aluminum titanate (Al2TiO5) (Pnnm), (0 1 0) surface / ML-r2SCAN / E_surf 1.07 J/m²
Hf4ZrC5 (I4/m) / ML-r2SCAN / bulk modulus K 244 GPa
Ag2HgSiSeS3 (Cm) / ML-r²SCAN+rVV10, without spin-orbit coupling, over all directions / effective mass of electrons 0.187 m_e
zirconium molybdate (ZrMo2O8) (C2/m), N_O center / ML-HSE06 (remark: further charges may be stable) / transition level ε(0/-1) measured from the VBM 1.94 eV
NbCrN deposited on GaN(000-1) / ML-r²SCAN with HSE06 band edges (remark: this method failed a lab check) / n-type barrier height 0.89 eV
AgNbO3/BiGaO3 on GdScO3(001) / an ML model of a dielectric-dependent hybrid + SOC (remark: this method failed a lab check) / VBO (AgNbO3 − BiGaO3) -0.05 eV
Si0.8Ta0.2O1.8N0.2/4H-SiC stack / ML-r²SCAN with hybrid band edges (remark: a learned potential made the glass; this method failed a lab check) / ΔE_c (Si0.8Ta0.2O1.8N0.2 relative to 4H-SiC) 1.73 eV
CoNi3 (20-21) surface (P63/mmc) / ML-r2SCAN / electron work function 4.82 eV
YSc2In3Se6 (C2/m), Mg_Y center / ML-r²SCAN+rVV10 with HSE06 band edges (remark: further charges may be stable) / transition level ε(0/-1) measured from the VBM 0.00 eV
MnAg2Zn2 (1 1 1) surface (P4/nmm) / ML-r2SCAN / electron work function 4.24 eV
Na2FeAs3 (R-3m), (0001) surface / ML-r2SCAN / electron work function 2.80 eV
ScRe2 on AlGaSb2(001) / ML-r2SCAN / interface energy per unit area 0.54 J/m²